Machine-learning estimates, not calculations

- zirconium silicate [I4₁/amd], calcium diffusing interstitially, zircon-type, doubly positive: ML-r²SCAN migration barrier 0.31 eV